Properties predicted by machine learning.

compound & symmetry & method & max. polar LO freq. [1/cm] \\
\hline
orthorhombic InTlP$_{2}$S$_{8}$ & P222 & ML-r²SCAN+rVV10 and r²SCAN & 608 \\
orthorhombic YTeO$_{3}$(NO$_{3}$) & Cmce & ML-r²SCAN+rVV10 and r²SCAN & 1568 \\
monoclinic Ag$_{2}$HgGeSe$_{2}$S$_{2}$ & C2 & ML-r²SCAN+rVV10 and r²SCAN & 389 \\
Li2O2F3 & Cc & ML-r²SCAN+U and HSE06 & 1394 \\
orthorhombic Y$_{2}$Te$_{4}$P$_{2}$SO$_{15}$ & I222 & ML-r²SCAN and r²SCAN+rVV10 & 1161 \\
triclinic Ca$_{2}$PbGe$_{3}$O$_{9}$ & P$\bar{1}$ & ML-r²SCAN & 892 \\
Mg2GeO6 & Pna21 & ML-r²SCAN & 974 \\
tetragonal MgGa$_{2}$Te$_{4}$ & I$\bar{4}$ & ML-r²SCAN & 269 \\
Si2Se3 & P-31m & ML-r²SCAN+rVV10 and r²SCAN & 479 \\
tetragonal RbAuSe$_{2}$ & P4/mbm & ML-r²SCAN+rVV10 and r²SCAN & 225 \\
monoclinic Sr$_{4}$Sb$_{2}$O$_{9}$ & P2$_{1}$/c & ML-PBEsol+U & 734 \\
triclinic IO$_{3}$ & P$\bar{1}$ & ML-r²SCAN and r²SCAN+rVV10 & 897 \\
rhombohedral MgB$_{6}$Se$_{6}$S$_{4}$ & R3 & ML-r²SCAN & 837 \\
tetragonal MoSb$_{4}$O$_{12}$ & I4/mmm & ML-r²SCAN+U and HSE06 & 880 \\
MgBa8Sb6 & R-3 & ML-r²SCAN and r²SCAN+rVV10 & 194 \\
orthorhombic Ba$_{3}$Ga$_{2}$N$_{4}$ & Pnna & ML-r²SCAN & 622 \\